Crystal & Space group & Case & Functional & Remark & Result \\
\hline
Pb(100)–ML PbI$_2$ interface & - & - & ML-r²SCAN+rVV10 & - & unrelaxed work of separation 0.2 J/m² \\
Na$_3$PSe$_4$ (sodium tetraselenophosphate) & I$\bar{4}$3m & - & ML-r2SCAN & - & electronic permittivity 4.8 \\
AgBaS$_3$Y & Cmcm & T/K = 300 & ML-r2SCAN & - & isotopically pure lattice thermal conductivity 1.9 W/(m K) \\
Y2TeO6 & P42/mnm & - & ML-r2SCAN & - & hole mass 2.2 m_e \\
β-Ga2O3/β-Al0.75In0.5Ga0.75O3 on β-Al0.25Ga1.75O3(010) & - & - & an ML model of a dielectric-dependent hybrid + spin-orbit coupling & this method failed a lab check & hole barrier from the first layer into the second -0.1 eV \\
Be$_4$MoO$_7$ & Pna2$_1$ & - & ML-r2SCAN & - & hole mass 4 m_e \\
Ga$_{36}$As$_7$Se$_{57}$ glass & - & - & ML-r²SCAN+rVV10 & a learned potential made the glass & Young's modulus 35 GPa \\
BiNpO$_4$ (101) surface & P4/mmm & - & ML-PBEsol & - & ionization energy 5.2 eV \\